# Output of a DFT surrogate for known or invented materials (not first-principles results)

- Al0.69Ge0.31Ox glass: ML-r²SCAN+rVV10 (remark: a learned potential made the glass) dens. 3.7 g cm⁻³
- Ba2PdPt (space group P-3m1, trigonal), (20-21) slab: ML-DFT (r2SCAN) work function Φ 2.2 eV
- Te3OCo2 (space group Cmcm), (010) surface: ML-r²SCAN+rVV10 work function Φ 4.8 eV
- AcAgSn (space group P6222, hexagonal), single Ag ↔ Sn site swap, charge: 0: ML-DFT (r2SCAN) antisite pair formation energy (nearby sites) 1.1 eV
- ordered NaIn0.5Al0.5Sn2 (space group Cc, monoclinic): ML-r²SCAN+rVV10 bulk modulus B0 41 GPa
- BaCo3Cu2 (space group P6/mmm, hexagonal), neutral V_Ba, Ba-rich conditions: ML-DFT (PBEsol) E_form 2.0 eV
- trigonal Mg3Sb2(0001) grown on tetragonal Cs2HgO2(110): ML-r²SCAN+rVV10 with HSE06 band edges valence band step from Cs2HgO2 to Mg3Sb2 3.0 eV
- monolayer Bi2Te3 on ZrSiTe: ML-r²SCAN+rVV10 with HSE06 band edges (remark: this method failed a lab check) n-type Schottky barrier height -0.1 eV
- amorphous Si0.6Hf0.4O2 on GaAs: ML-r²SCAN with hybrid band edges, after melting in r²SCAN (remark: this method failed a lab check) electron injection barrier 3.1 eV
- MnO (space group P63mc, hexagonal), (10-10) slab: ML-r²SCAN+U E_vac − E_VBM 4.4 eV
- BaMn2As2 (space group Im-3, cubic), (100) slab, from the bulk band edges: ML-hybrid DFT (HSE06) E_vac − E_VBM 4.1 eV
- PdSiSe (space group Pca21, orthorhombic): ML-hybrid DFT (HSE06) estimated VBM–CBM gap 0.5 eV